Surrogate-model predictions

Formula  Functional  Separation work [J m⁻²]
tetragonal Hf₃Te₂(001) deposited on tetragonal TiAl₃(001)  estimated r²SCAN+rVV10  1.62